Estimates for ideal, clean interfaces

Crystal; Functional; Remark; Ideal work of separation [J/m2]
Co2AlSi2(0001)/Ag3AsS4(010) stack; surrogate r2SCAN+rVV10; this method failed a lab check: work of separation; 1.6
P4/mbm V3B2(110) on P63/m Nb3S4(10-10); surrogate r2SCAN+rVV10; -; 3.2
HfW2(110)/PtSi(101) stack; surrogate r2SCAN+rVV10; -; 4.5
Zr3AlN(001)/LiGa(111) stack; surrogate r2SCAN+rVV10; -; 2